Neither calculated nor measured, every value below is a machine-learned model's estimate of what the named method would find. Some random noise has been added.

Estimated DFT-HSE06 predicts the binding energy (drop in energy from two distant neutral defects to one neutral pair) for single-layer WS2 with substitutional Ga on the W site sitting right next to the Sb-on-W substitution to be about 1.1 eV.
Applied to the N–W complex (N_i–W_i) in cubic CaF2, estimated DFT-HSE06 gives the complex binding energy for neutral pair from neutral constituents (energy released on pairing) as about 8.6 eV.
Going by estimated DFT-HSE06, the association energy (> 0 is attractive) for neutral defects for Na at the B position neighboring an interstitial Fe atom (Na(B)–Fe(i)) in hexagonal BN should be 7.16 eV.
The value we adopt for the estimated DFT-HSE06 E_bind for neutral defects (isolated defects minus complex) of a defect pair of a C interstitial and a vanadium interstitial in 2H-MoS₂ (P6₃/mmc) is 0.78 eV.
